Machine-learning estimates, not calculations

ML-predicted r2SCAN+rVV10 gives orthorhombic YScO₃(001) on an orthorhombic BaSiO₃(001) substrate a work of separation of 1.15 J/m².
ML-predicted r2SCAN+rVV10 predicts that cubic Mg₂Si(110) on a tetragonal KN₃(100) substrate has a work of separation of 0.72 J/m².
ML-predicted r2SCAN+rVV10 gives tetragonal Gd₂BiO₂(001) on a monoclinic Ni₃Sn₄(001) substrate a work of separation of 2.21 J/m².
ML-predicted r2SCAN+rVV10 gives hexagonal AuSn(0001) on an orthorhombic RuSb₂(010) substrate (remark: this method failed a lab check: work of separation) a work of separation of 1.43 J/m².
ML-predicted r2SCAN+rVV10 predicts that trigonal SiTe₂(01-11) on a trigonal Ce₂N₂Se(01-11) substrate (remark: this method failed a lab check: work of separation) has a work of separation of 1.16 J/m².
ML-predicted r2SCAN+rVV10 gives cubic VIr₃(110) on a cubic TmAu(110) substrate a work of separation of 3.98 J/m².
ML-predicted r2SCAN+rVV10 predicts that cubic BP(110) on a hexagonal BaAgP(0001) substrate has a work of separation of 0.8 J/m².
ML-predicted r2SCAN+rVV10 gives tetragonal Ba₄Sb₂O(001) on an orthorhombic LaBO₃(101) substrate a work of separation of 1.18 J/m².
ML-predicted r2SCAN+rVV10 predicts that monoclinic LuTaO₄(010) on a rhombohedral BaNiF₆(10-10) substrate has a work of separation of 0.69 J/m².
ML-predicted r2SCAN+rVV10 gives cubic ThGe(100) on a tetragonal W₅Si₃(100) substrate a work of separation of 2.21 J/m².
ML-predicted r2SCAN+rVV10 gives cubic Cu(100) on an orthorhombic ZrSi₂(001) substrate a work of separation of 2.9 J/m².
ML-predicted r2SCAN+rVV10 predicts that hexagonal Re(0001) on a hexagonal TiB₂(10-11) substrate has a work of separation of 4.57 J/m².
ML-predicted r2SCAN+rVV10 predicts that Fm-3m ThGe(100) on Ibam SiSe2(010) (remark: this method failed a lab check: work of separation) has a work of separation of 0.53 J/m².
ML-predicted r2SCAN+rVV10 gives hexagonal Ta₂GaC(0001) on a cubic YMg(100) substrate a work of separation of 3.06 J/m².
ML-predicted r2SCAN+rVV10 gives cubic Ag(110) on an orthorhombic Nb₂C(100) substrate a work of separation of 2.68 J/m².
ML-predicted r2SCAN+rVV10 gives hexagonal MoP(10-11) on a cubic YPd₃(100) substrate a work of separation of 3.47 J/m².
ML-predicted r2SCAN+rVV10 gives tetragonal ZrH₂(101) on a tetragonal Nb₅Si₃(101) substrate a work of separation of 2.62 J/m².
ML-predicted r2SCAN+rVV10 predicts that Pm-3m BaZrO3(100) on Fd-3m Ge(100) has a work of separation of 1.47 J/m².
ML-predicted r2SCAN+rVV10 gives cubic Al(111) on a tetragonal ZrS(001) substrate a work of separation of 0.66 J/m².
ML-predicted r2SCAN+rVV10 predicts that Tl(0001) on La2O3(0001) (A-type sesquioxide structure) (remark: this method failed a lab check: a work of adhesion's change between two substrates) has a work of separation of 0.46 J/m².
ML-predicted r2SCAN+rVV10 predicts that Cmcm TaB(111) on P4/mmm PdHg(110) has a work of separation of 2.8 J/m².
ML-predicted r2SCAN+rVV10 predicts that orthorhombic Pd₂B(010) on a cubic Mg₂Si(110) substrate (remark: this method failed a lab check: work of separation) has a work of separation of 2.67 J/m².
ML-predicted r2SCAN+rVV10 gives rhombohedral Ba₂NF(10-14) on a tetragonal Bi₂OS₂(001) substrate a work of separation of 0.66 J/m².
ML-predicted r2SCAN+rVV10 gives orthorhombic CuTe(001) on a tetragonal Mo₂N(100) substrate a work of separation of 1.27 J/m².
ML-predicted r2SCAN+rVV10 predicts that orthorhombic Cu₃Ge(100) on a hexagonal Os(10-11) substrate has a work of separation of 4.21 J/m².
ML-predicted r2SCAN+rVV10 predicts that tetragonal Hf₂Ge(112) on a cubic Ta(110) substrate has a work of separation of 3.93 J/m².
ML-predicted r2SCAN+rVV10 gives orthorhombic InPO₄(011) on a tetragonal CaWO₄(001) substrate a work of separation of 1.18 J/m².
ML-predicted r2SCAN+rVV10 gives hexagonal RhTe(10-10) on an orthorhombic GdScO₃(110) substrate (remark: this method failed a lab check: work of separation) a work of separation of 0.61 J/m².
ML-predicted r2SCAN+rVV10 gives cubic Ra(110) on a tetragonal Sn(110) substrate a work of separation of 1.55 J/m².
ML-predicted r2SCAN+rVV10 predicts that monoclinic ZrTe₃(001) on a hexagonal Pt₂Ge(10-10) substrate has a work of separation of 1.05 J/m².
ML-predicted r2SCAN+rVV10 gives Fm-3m Al(100) on P63/mmc TlInS2(0001) (remark: this method failed a lab check: work of separation) a work of separation of 0.33 J/m².
ML-predicted r2SCAN+rVV10 gives Fd-3m Si(100) on I-42d ZnGeAs2(100) a work of separation of 1.65 J/m².